Rough figures, taken from calculations and perturbed at random

approximate HSE06 run on monoclinic ZrO2, F on O's site next to N on O's site (remark: F_O–N_O(+6) may not be converged) finished: binding energy evaluated at the host's own trapped hole's level = -0.57 eV
approximate HSE06 run on α-quartz SiO2, germanium replacing a silicon atom next to an extra, interstitial sodium atom (remark: the host may rearrange around Ge_Si–Na_i(-1); the host may rearrange around Na_i(-1)) finished: complex binding energy with E_F at the conduction band's bottom = 2.24 eV
approximate HSE06 run on 4H-SiC, Ti on the Si site paired with a missing C atom finished: energy lowering upon pairing, Ti_Si(0) + v_C(+2) → Ti_Si–v_C(+2) = 0.87 eV
approximate HSE06 run on monoclinic HfO2, nearest-neighbour configuration of the V_O defect and one Sn atom in place of a host Hf atom finished: binding energy at E_F = mid-gap = 0.18 eV
approximate HSE06 run on zinc-blende InP, Be occupying one In site with substitutional Sn on the In site as its nearest neighbour finished: binding energy (positive if they attract) (between neutral defects) = 1.65 eV
approximate HSE06 run on zircon, ZrSiO4, aluminum in place of one silicon atom next to substitutional nitrogen on the oxygen sublattice finished: association energy for Al_Si(-1) + N_O(-1) → Al_Si–N_O(-2) = -0.72 eV
approximate HSE06 run on rhombohedral LaAlO3, substitutional Si on the Al sublattice beside substitutional Mg on the Al sublattice finished: binding energy (positive if they attract) (Mg_Al(+1) + Si_Al(+1) → Mg_Al–Si_Al(+2)) = -0.09 eV
approximate HSE06 run on HfZrO4 (Pc), nitrogen at an oxygen site paired with tungsten on the hafnium site, an ordered alloy (remark: N_O–W_Hf(+5) may not be converged; a level of N_O–W_Hf may be missing) finished: defect-pair binding energy for N_O(+3) + W_Hf(+2) → N_O–W_Hf(+5) = -0.4 eV
approximate HSE06 run on tungstenite (WS2) (P63/mmc), V_W defect and Cl occupying one S site side by side finished: binding energy evaluated at the valence band's top = 1.32 eV
approximate HSE06 run on θ-Al2O3, O vacancy beside a Si atom occupying an Al site (remark: Si_Al–v_O(+3) has rearranged away from the named sites) finished: binding energy of the +3 complex = -0.96 eV
approximate HSE06 run on InGaZnO4 (P2/m), nearest-neighbor pair of a vacancy on the In site and Al replacing a Ga atom, an ordered alloy (remark: Al_Ga–v_In(-2) can rearrange into a lower defect; Al_Ga–v_In can rearrange into a lower defect) finished: reaction energy gain for Al_Ga(0) + v_In(-2) → Al_Ga–v_In(-2) = 0.37 eV
approximate HSE06 run on cubic Sc2O3 (Ia-3), first-neighbour pair formed by substitutional Si on the Sc site and a single Sc vacancy finished: binding energy (positive if they attract) (between neutral defects) = 4.4 eV
approximate HSE06 run on wurtzite AlN (P63mc), C on the N sublattice paired with one Si atom in place of a host Al atom at nearest-neighbour distance finished: binding energy (positive if they attract) (between neutral defects) = 5.48 eV
approximate HSE06 run on β-Ga2O3 (C2/m), C_O-Mg_Ga pair finished: binding energy in the neutral charge state = 1.71 eV
approximate HSE06 run on hexagonal La2O3, N at a site normally held by O adjacent to N on the O sublattice (remark: the host may rearrange around N_O(+2); the host may rearrange around N_O(+1); a level of N_O–N_O may be missing) finished: association energy for N_O(+1) + N_O(+2) → N_O–N_O(+3) = 4.09 eV
approximate HSE06 run on zinc-blende GaAs (F-43m), nearest-neighbour configuration of one Sn atom in place of a host Ga atom and an interstitial H atom finished: charge-conserving binding energy for Sn_Ga(+1) + H_i(-1) → Sn_Ga–H_i(0) = 0.33 eV
approximate HSE06 run on anatase TiO2, Nb on Ti's site next to interstitial H finished: binding energy (positive if they attract) (between neutral defects) = 0.31 eV
approximate HSE06 run on cubic BN, O_N-S_N pair finished: binding energy (positive if they attract) (O_N(+1) + S_N(+1) → O_N–S_N(+2)) = -0.7 eV
approximate HSE06 run on wurtzite GaN (P63mc), substitutional B on the Ga sublattice next to a Li_Ga substitution finished: energy lowering upon pairing, B_Ga(0) + Li_Ga(-2) → B_Ga–Li_Ga(-2) = 0.24 eV
approximate HSE06 run on germanium, C on Ge's site next to interstitial F finished: Fermi-level-dependent binding energy at the valence band's top = 0.38 eV
approximate HSE06 run on wurtzite ZnO, Si_Zn-V_Zn pair finished: fixed-charge binding energy for Si_Zn(+2) + v_Zn(-1) → Si_Zn–v_Zn(+1) = 1.53 eV
approximate HSE06 run on zinc-blende AlAs, Be substituting for Al paired with the Al vacancy (remark: Be_Al–v_Al can rearrange into a lower defect; v_Al can rearrange into a lower defect) finished: reaction energy gain for Be_Al(-1) + v_Al(-1) → Be_Al–v_Al(-2) = 0.23 eV
approximate HSE06 run on zinc-blende GaP, missing Ga atom beside a N_P substitution (remark: N_P–v_Ga can rearrange into a lower defect; v_Ga can rearrange into a lower defect) finished: energy gain upon N_P(0) + v_Ga(-1) → N_P–v_Ga(-1) = 0.48 eV
approximate HSE06 run on quartz-type GeO2, substitutional Hf on the Ge site and a vacancy left by a missing O atom side by side finished: binding energy in the neutral charge state = -0.44 eV